monoclinic WCu2O4 [P2/c, #13] / ML-DFT (r2SCAN) (remark: without LO-TO splitting) / ω_max(Γ): 888 cm-1
γ-Ta2Ba4O9 [P63/m, #176], (21-31) slab / ML-DFT (r2SCAN) / IP: 4.40 eV
CaIn2Si3O10 [P21/m], In on Ca's site / ML-r²SCAN with HSE06 band edges (remark: further charges may be stable) / transition level ε(+1/0) measured from the VBM: 4.19 eV
tetragonal MoFeBa3O7 [I4mm, #107] / ML-GW (G₀W₀@r²SCAN) / predicted band gap Eg: 1.10 eV
aeschynite-type calcium metaniobate, Ca hopping between interstitial positions, ion charge: 2, path: the easiest / ML-HSE06 on a learned potential's paths / activation energy for migration: 3.37 eV
tetragonal Hf2BaO2 [I41/amd, #141], (100) slab / ML-DFT (r2SCAN) / surface energy: 0.83 J/m²
tetragonal MnAcAsO [P4/nmm, #129] / ML-DFT (r2SCAN) / bulk modulus B0: 70 GPa
Mg2ZnHgS4 [P3] / ML-DFT (r2SCAN) / ε∞ (r2SCAN): 4.98
Y2Ag2Ir3Au [Cccm], neutral Au vacancy, Au-rich / ML-DFT (r2SCAN) / E_f: 1.49 eV
monoclinic GaSI [P21/c, #14], (111) slab / ML-r²SCAN+D4 / surface energy: 0.19 J/m²
non-crystalline TeSe / ML-r²SCAN+D3 (remark: a learned potential made the glass) / formation energy per atom: 0.06 eV per atom
orthorhombic LaSeI [Pbca, #61], (010) slab / ML-DFT (r2SCAN) / IP: 6.27 eV
rhombohedral TiZrSr2O6 [R3m, #160], Nd-for-Sr substitution, defect formation energy minimized over growth conditions / ML-r²SCAN with HSE06 band edges (remark: further charges may be stable) / formation energy (EF = Eg/2): -1.49 eV
amorphous As67In16Se17 / ML-r²SCAN with HSE06's shift (remark: a learned potential made the glass; this method failed a lab check) / predicted Tauc optical gap: 0.77 eV
monoclinic Ta3K9Sb2N5F35 [C2/c, #15] / ML-r²SCAN+rVV10 / bulk modulus B0: 24.1 GPa
Bi4Ge3O12 (100) (I-43d) grown on BaTiO3 (100) (Amm2) / ML-r²SCAN+rVV10 with HSE06 band edges / valence band lineup (Bi4Ge3O12 measured from BaTiO3): -0.01 eV